Estimates for ideal, clean interfaces

Task: estimate the ML-estimated r2SCAN+rVV10 result for the CaSnO3(001) [Pnma]/CaF2(110) [Fm-3m] interface.
Answer: ideal work of separation 1.07 J m⁻²

Q: What does ML-estimated r2SCAN+rVV10 give for the CoSi2(111) [Fm-3m]/VNi3(101) [I4/mmm] interface?
A: The ideal work of separation is 4.97 J m⁻².

Task: estimate the ML-estimated r2SCAN+rVV10 result for Pm-3m RuAl(111) on P-3m1 Tm2O2S(0001) (remark: this method failed a lab check: work of separation).
Answer: ideal work of separation 1.99 J m⁻²

Q: What does ML-estimated r2SCAN+rVV10 give for P6/mmm TaB2(10-12) on Fm-3m NaI(100) (remark: this method failed a lab check: work of separation)?
A: The ideal work of separation is 0.72 J m⁻².

Task: estimate the ML-estimated r2SCAN+rVV10 result for the MoSi2(110) [I4/mmm]/LaCuOS(102) [P4/nmm] interface (remark: this method failed a lab check: work of separation).
Answer: ideal work of separation 1.36 J m⁻²

Q: What does ML-estimated r2SCAN+rVV10 give for the Zr2Si(001) [I4/mcm]/ThRh3(100) [Pm-3m] interface?
A: The ideal work of separation is 6.09 J m⁻².

Q: What does ML-estimated r2SCAN+rVV10 give for Ni(111) in contact with Ti-terminated 211 MAX-type Ti2AlC(0001) (remark: this method has passed no lab check, and failed one on pairs that react)?
A: The ideal work of separation is 5.27 J m⁻².

Q: What does ML-estimated r2SCAN+rVV10 give for the NbO(100) [Pm-3m]/W5Si3(100) [I4/mcm] interface?
A: The ideal work of separation is 3.1 J m⁻².

Task: estimate the ML-estimated r2SCAN+rVV10 result for the NiSi3P4(102) [I-42m]/Lu2WO6(001) [P2/c] interface.
Answer: ideal work of separation 1.78 J m⁻²

Task: estimate the ML-estimated r2SCAN+rVV10 result for the AlSb(111)A [F-43m]/TlSbTe2(0001) [R-3m] interface.
Answer: ideal work of separation 0.58 J m⁻²

Q: What does ML-estimated r2SCAN+rVV10 give for the Th(111) [Fm-3m]/CdTe(110) [F-43m] interface (remark: this method failed a lab check: work of separation)?
A: The ideal work of separation is 1.52 J m⁻².

Q: What does ML-estimated r2SCAN+rVV10 give for the B6P(10-11) [R-3m]/YAlO3(001) [Pnma] interface?
A: The ideal work of separation is 2.41 J m⁻².

Q: What does ML-estimated r2SCAN+rVV10 give for the Cu(110) [Fm-3m]/LuIr2(110) [Fd-3m] interface?
A: The ideal work of separation is 3.9 J m⁻².

Task: estimate the ML-estimated r2SCAN+rVV10 result for Pm-3m ScPt3(111) on P63/mmc Cr2AlC(0001).
Answer: ideal work of separation 5.17 J m⁻²

Q: What does ML-estimated r2SCAN+rVV10 give for the HfH2(101) [I4/mmm]/YGe(111) [Cmcm] interface?
A: The ideal work of separation is 1.77 J m⁻².

Task: estimate the ML-estimated r2SCAN+rVV10 result for Pm-3n Nb3Au(110) on Pnma SrHfO3(001) (remark: this method failed a lab check: work of separation).
Answer: ideal work of separation 2.26 J m⁻²

Q: What does ML-estimated r2SCAN+rVV10 give for the SrSnO3(001) [Pnma]/Mg2Si(110) [Fm-3m] interface?
A: The ideal work of separation is 1.89 J m⁻².

Q: What does ML-estimated r2SCAN+rVV10 give for Fd-3m NdPt2(111) on Fm-3m CdF2(110) (remark: this method failed a lab check: work of separation)?
A: The ideal work of separation is 2.66 J m⁻².

Q: What does ML-estimated r2SCAN+rVV10 give for the Y2BiO2(001) [I4/mmm]/ZrPtGe(001) [Pnma] interface?
A: The ideal work of separation is 2.59 J m⁻².

Task: estimate the ML-estimated r2SCAN+rVV10 result for the Nb6C5(021) [C2/m]/AuZn(100) [Pm-3m] interface.
Answer: ideal work of separation 2.66 J m⁻²

Task: estimate the ML-estimated r2SCAN+rVV10 result for the Ti2GaN(0001) [P6_3/mmc]/PdCu3(111) [Pm-3m] interface.
Answer: ideal work of separation 4.5 J m⁻²

Task: estimate the ML-estimated r2SCAN+rVV10 result for the KMgH3(110) [Pm-3m]/CuAlSe2(110) [I-42d] interface.
Answer: ideal work of separation 1.17 J m⁻²

Q: What does ML-estimated r2SCAN+rVV10 give for Ce(001) in contact with SiO2(0001) (quartz type) (remark: this method failed a lab check: a work of adhesion's change between two substrates)?
A: The ideal work of separation is 0.4 J m⁻².

Q: What does ML-estimated r2SCAN+rVV10 give for the SrH2(100) [Pnma]/HfSe3(101) [P2_1/m] interface?
A: The ideal work of separation is 0.81 J m⁻².

Task: estimate the ML-estimated r2SCAN+rVV10 result for P63/mmc Co(0001) on I4/mmm TiAl3(001).
Answer: ideal work of separation 4.17 J m⁻²

Q: What does ML-estimated r2SCAN+rVV10 give for the VIr3(100) [Pm-3m]/FePt(100) [P4/mmm] interface?
A: The ideal work of separation is 5.6 J m⁻².

Q: What does ML-estimated r2SCAN+rVV10 give for the CaCN2(01-12) [R-3m]/ZnS(100) [F-43m] interface?
A: The ideal work of separation is 0.75 J m⁻².

Q: What does ML-estimated r2SCAN+rVV10 give for the LiGa(110) [Fd-3m]/Y3Al5O12(110) [Ia-3d] interface (remark: this method failed a lab check: work of separation)?
A: The ideal work of separation is 1.91 J m⁻².

Task: estimate the ML-estimated r2SCAN+rVV10 result for the Ba3V2O8(0001) [R-3m]/Ba3As2O8(0001) [R-3m] interface.
Answer: ideal work of separation 1.37 J m⁻²

Q: What does ML-estimated r2SCAN+rVV10 give for the KMgF3(100) [Pm-3m]/BaO(100) [Fm-3m] interface?
A: The ideal work of separation is 1.86 J m⁻².

Task: estimate the ML-estimated r2SCAN+rVV10 result for the SrHg(110) [Pm-3m]/SnS(100) [Pnma] interface (remark: this method failed a lab check: work of separation).
Answer: ideal work of separation 0.91 J m⁻²

Q: What does ML-estimated r2SCAN+rVV10 give for Pb(111) in contact with K2NiF4-type Sr2TiO4(001) (remark: this method failed a lab check: a work of adhesion's change between two substrates)?
A: The ideal work of separation is 0.54 J m⁻².